Machine-learning estimates, not calculations

compound & functional & work of interfacial separation [J m⁻²] \\
\hline
film of Ti2AlN (0001) on Ni2In3 (01-11) & ML-predicted r2SCAN+rVV10 & 3.33 \\